formula	symmetry	system	functional	remark	result
Pd3SiO8	I-42m	palladium-site zirconium (ZrPd)	ML-DD-RSH-CAM	further charges may be stable	(-/0) CTL above the VBM 2.48 eV
Ba3YbIn2	Ama2	-	ML-r2SCAN	-	modulus of elasticity in shear 10.3 GPa
Nb	Im-3m	Rh at infinite dilution	ML-r2SCAN	-	solution energy E_sol (elemental solute reference) -1.41 eV
InP/In0.5Ga0.5As0.625P0.375 on Si0.5Ge0.5(110)	-	-	ML-HSE06 + SOC	this method failed a lab check	ΔEv (first layer relative to the second layer) -0.23 eV
PtHf on amorphous Al2O3	-	-	ML-r2SCAN	a learned potential made the glass; this method failed a lab check	EWF 3.92 eV
cubic C(110)/CdGeAs2(100) stack	-	-	ML-r2SCAN+rVV10 with HSE06 band edges	-	ΔEv (film relative to the substrate) -0.95 eV
CuPtO2 (001) surface	I-4m2	-	ML-r2SCAN	-	surface energy 1.32 J/m^2
B18H38Cl4O8	P2/m	-	ML-r2SCAN+rVV10	-	heat of formation -0.55 eV atom⁻¹
BP	F-43m	Se on P's site, in the growth that favours it most	ML-r2SCAN with HSE06 band edges	further charges may be stable	formation energy with the Fermi level at midgap 1.44 eV
Rh(001) in contact with ThO2(111)	-	-	ML-r2SCAN+rVV10 with HSE06 band edges	-	barrier height ΦBn 2.83 eV
LaGaO3	R-3c	oxygen vacancy migration, ion charge: -2, path: the easiest	ML-r2SCAN on a learned potential's paths	-	migration barrier 0.33 eV
InxAl1−xAs (x = 0.5625)/Zn0.5Mg0.5S0.5Se0.5 heterojunction (substrate: GaAs(001))	-	-	ML-HSE06 + SOC	this method failed a lab check	ΔEc (second layer relative to the first layer) 0.24 eV
Sc3Al5O12	Ia-3d	-	ML-r2SCAN	-	Tr(κL)/3 of the isotopically pure material at 300 K (BTE, r2SCAN functional) 5.3 W/(m·K)
Al9Sb7Te3	Cm	-	ML-r2SCAN and r2SCAN+rVV10	-	static k value 11.1
RbErZnSe3	Cmcm	-	ML-r2SCAN+rVV10	4f levels left out	estimated energy band gap 2.61 eV
BaMgAu2	Pnma	-	ML-r2SCAN	-	heat of formation -0.71 eV atom⁻¹
Cu3BaMnO6	R-3c	-	ML-r2SCAN+U	-	modulus of elasticity in shear 38.6 GPa
AlP0.0625Sb0.9375/Al0.125Ga0.875Sb on In0.25Al0.75Sb(001)	-	-	ML-HSE06 + SOC	this method failed a lab check	ΔEv (first layer relative to the second layer) -0.44 eV
LaYSiS5	P21/c	-	ML-r2SCAN+rVV10	without LO-TO splitting	top zone-centre optical mode 572 1/cm
crystalline Zr3TaN4 gate on ZrO2, with 4.5 O/nm² at the interface	-	-	ML-r2SCAN	a learned potential made the glass	unrelaxed W_sep 5.40 J/m^2
LuYO2(O2)	P21/m	-	ML-r2SCAN+rVV10	-	modulus of elasticity in shear 70 GPa
Rh3Be2Si2	R3m	-	ML-r2SCAN	-	ρ(300 K) 14.7 μΩ cm
HfNb3S6	Pmma	-	ML-r2SCAN+rVV10	-	modulus of elasticity in shear 68 GPa
Sc6N5	C2/m	N migration by the vacancy mechanism, path: the easiest	ML-r2SCAN on a learned potential's paths	-	migration barrier 3.96 eV
Zr2Mo (201) surface	Pnma	-	ML-r2SCAN+rVV10	-	WF 3.68 eV
NbCr2 on AlP(110)	-	-	ML-r2SCAN	-	energy per unit interface area 0.91 J/m^2
Na2MgPt3 (01-12) surface	R-3m	-	ML-r2SCAN+rVV10	-	WF 3.49 eV
Ir(111) in contact with LaInO3(010)	-	-	ML-r2SCAN+rVV10 with HSE06 band edges	-	barrier height ΦBn 2.16 eV
ZrGe	P63/mmc	Ge/Zr site exchange, charge: 0	ML-r2SCAN	-	energy cost of swapping two nearby atoms 5.64 eV
TiSi2(111) (Fddd)/BaMg2Sb2(0001) Schottky contact	-	-	ML-r2SCAN+rVV10 with HSE06 band edges	this method failed a lab check	barrier height ΦBn 0.57 eV
BaZrP2S4O4	C2/m	-	ML-r2SCAN+rVV10	-	estimated energy band gap 2.56 eV
B20Mo2Pd4W7	P42/nnm	-	ML-r2SCAN	-	Drude plasma energy ħΩ_p 3.68 eV